| Compound | Space group | Case | Method | Remark | Result |
|---|---|---|---|---|---|
| amorphous Si78La22 oxide | - | - | ML-r²SCAN | a learned potential made the glass | formation energy -3.09 eV atom⁻¹ |
| Sc2Ti6SnSb10Au4 | C2/m | (001) surface | ML-r²SCAN+rVV10 | - | surface energy γ 0.74 J m⁻² |
| Ta4Ti4Pt3W | P-3m1 | - | ML-r²SCAN | - | estimated bandgap 0.00 eV |
| Au4La4SrBa3S12 | P2_1/m | - | ML-r²SCAN and r²SCAN+rVV10 | - | ε∞ 6.46 |
| AlInAg2Se4 | I-4 | Cu_In | ML-r²SCAN+rVV10 with HSE06 band edges | further charges may be stable | (0/1-) thermodynamic transition level above the valence band edge 0.71 eV |
| Cd5Se4S | R3m | interstitial Se | ML-HSE06 | further charges may be stable | (1+/0) thermodynamic transition level above the valence band edge 0.33 eV |
| ZrGaBr7 | Pc | - | ML-r²SCAN+rVV10 | - | estimated bandgap 3.20 eV |
| ML SnSe2/ZrSiSe interface | - | - | ML-r²SCAN+rVV10 | - | unrelaxed interfacial cleavage energy 0.25 J m⁻² |
| VB/InGaP2(001) | - | - | ML-r²SCAN | - | specific interface energy γi 1.58 J m⁻² |
| Ag2B2SeS3 | C2 | (100) surface | ML-r²SCAN+rVV10 | - | surface energy γ 0.48 J m⁻² |
| ScMg3Pt4 | Pmmm | - | ML-r²SCAN | - | ħω_p 5.94 eV |
| NiTa2O6 | Pnma | (101) surface | ML-r²SCAN | - | ionisation energy 6.41 eV |